Compound  Symmetry  System  Functional  Surface energy [J/m²]
Pd₂Fe₃As₃  I4/mmm  (101) facet  ML-r2SCAN  0.7